Learned estimates of DFT results

Ca₃In₂(SiO₃)₆ (R3̄c, no. 167) was studied in ML-r2SCAN shifted to the HSE06 gap, where its optical anisotropy Δn (589 nm) equals 0.0180.

CsCe₂CuTe₄ (Cmcm, no. 63) was studied in ML-r2SCAN+rVV10, where its elastic stiffness C13 equals 20 GPa.